Surrogate-model predictions

{"compound": "Fm-3m Ni(100)/Fd-3m Ca2Ta2O7(100) interface", "method": "ML-estimated r²SCAN+rVV10", "remark": "this method failed a lab check: work of separation", "ideal work of separation [J m⁻²]": 1.11}
{"compound": "Pm-3m YZn(110)/R-3m HgIn(01-12) interface", "method": "ML-estimated r²SCAN+rVV10", "ideal work of separation [J m⁻²]": 2.02}
{"compound": "Au(111) bonded to wolframite-type MgWO4(−111)", "method": "ML-estimated r²SCAN+rVV10", "remark": "this method failed a lab check: a work of adhesion's change between two substrates", "ideal work of separation [J m⁻²]": 0.5}
{"compound": "I4/mcm Ni2B(101)/Cmcm NiB(110) interface", "method": "ML-estimated r²SCAN+rVV10", "ideal work of separation [J m⁻²]": 4.17}
{"compound": "P3_121 B2O3(01-11)/P6_3/mmc BN(0001) interface", "method": "ML-estimated r²SCAN+rVV10", "ideal work of separation [J m⁻²]": 0.3}
{"compound": "I-42d CuGaSe2(110)/P-4m2 HgCdTe2(100) [zincblende (110)] interface", "method": "ML-estimated r²SCAN+rVV10", "ideal work of separation [J m⁻²]": 0.27}
{"compound": "Fm-3m InTe(110)/I4/mmm TiH2(101) interface", "method": "ML-estimated r²SCAN+rVV10", "ideal work of separation [J m⁻²]": 1}
{"compound": "Pd(111) on ZrN(110) (rock salt structure)", "method": "ML-estimated r²SCAN+rVV10", "remark": "this method has passed no lab check, and failed one on pairs that react", "ideal work of separation [J m⁻²]": 3.82}
{"compound": "Fd-3m LaPt2(110)/Fm-3m Li2Te(110) interface", "method": "ML-estimated r²SCAN+rVV10", "remark": "this method failed a lab check: work of separation", "ideal work of separation [J m⁻²]": 0.98}
{"compound": "Hf(0001) on MoC(10−10) (tungsten carbide structure)", "method": "ML-estimated r²SCAN+rVV10", "remark": "this method has passed no lab check, and failed one on pairs that react", "ideal work of separation [J m⁻²]": 5.82}
{"compound": "P6_3/mmc InGaO3(11-20)/P4/nmm PbClF(001) interface", "method": "ML-estimated r²SCAN+rVV10", "ideal work of separation [J m⁻²]": 0.76}
{"compound": "Pm-3n W(111) on R-3m RbHoSe2(0001)", "method": "ML-estimated r²SCAN+rVV10", "remark": "this method failed a lab check: work of separation", "ideal work of separation [J m⁻²]": 0.49}
{"compound": "Pnma SrNbO3(010)/Fm-3m Pd(100) interface", "method": "ML-estimated r²SCAN+rVV10", "ideal work of separation [J m⁻²]": 3.25}
{"compound": "Fm-3m Au(100)/Fm-3m LaMg3(110) interface", "method": "ML-estimated r²SCAN+rVV10", "ideal work of separation [J m⁻²]": 3.14}
{"compound": "P4_2/mnm CoGa3(001)/P6_3/mmc Be(0001) interface", "method": "ML-estimated r²SCAN+rVV10", "ideal work of separation [J m⁻²]": 2.78}
{"compound": "P-3m1 PtTe2(0001)/F-43m AlAs(111)A interface", "method": "ML-estimated r²SCAN+rVV10", "remark": "this method failed a lab check: work of separation", "ideal work of separation [J m⁻²]": 0.69}